These calculated values have been blurred a little, so none is exact.

Applied to Pd interstitial migration in monoclinic zirconium oxide (P21/c, q=+2), approximate DFT (r2SCAN) gives the upper bound on the 3D migration barrier as about 3.9 eV.
The approximate hybrid DFT (HSE06) prediction for the ΔE_seg (GaAs bulk → interface) of manganese substituted for aluminum or gallium at the interface between Al0.5Ga0.5As and the GaAs(001) substrate (1.56×10¹⁴ cm⁻²) is 0.0 eV.
[approximate DFT (r2SCAN)] The energy on the As site in the first atomic layer of In0.25Ga0.75As relative to the main interface site for carbon substituted for arsenic at the interface of In0.25Ga0.75As grown on GaAs(001) (1.56×10¹⁴ cm⁻²) is 0.02 eV.
Method: approximate r²SCAN+rVV10 with HSE06 band edges; property: valence band lineup (film measured from the substrate); structure: rhombohedral Sb2Te3(0001) deposited on trigonal HfS2(0001); value: 1.29 eV.
Turning to the SnSe2/WSe2 vdW heterojunction (remark: this method failed a lab check: barrier for holes), the approximate r²SCAN+rVV10 with HSE06 band edges valence band lineup (bottom layer measured from the top layer) amounts to about 0.8 eV.
Note on the Ti–vacancy pair moving on the Cu sublattice in copper (Cu): vacancy formation energy (VFE) with approximate DFT (r2SCAN) is about 1.25 eV.
Within approximate HSE06 + spin-orbit coupling, the conduction band lineup (second layer measured from the first layer) for the Si1−xGex (x = 0.6875)/Si1−xGex (x = 0.5625) interface (substrate: Si0.4375Ge0.5625(001)) comes to -0.29 eV.
For the rigid work of separation of the Au(111)/1L-SnS contact, approximate r²SCAN+rVV10 yields about 1.11 J m-2.
The value we adopt for the approximate hybrid DFT (HSE06) (2+/0) thermodynamic transition level above the valence band edge of a defect pair of a substitutional W impurity at the Hf site and the O self-interstitial in HZO (HfZrO4) (Pc, atomically ordered alloy) is about 2.37 eV.
Within the approximate r²SCAN+rVV10 approximation, the work of separation for the tetragonal Hf3Ge2(110)/cubic PbS(110) interface (remark: this method failed a lab check: work of separation) takes the value about 1.8 J m-2.
When the Cr–vacancy pair moving on the Ru sublattice in ruthenium metal (Ru) is treated with approximate DFT (r2SCAN), the energy of the highest-lying transition state in which the impurity atom moves is 1.21 eV.
